{"formula": "melt-quenched amorphous TeLaOx (Te:La = 58:42)", "xc": "ML-r²SCAN+rVV10", "remark": "a learned potential made the glass", "per-atom formation energy [eV atom⁻¹]": -2.18}
{"formula": "amorphous C54B15N14H17 at 2.270 g/cm³", "xc": "ML-r²SCAN+rVV10", "remark": "a learned potential made the glass", "per-atom formation energy [eV atom⁻¹]": 0.03}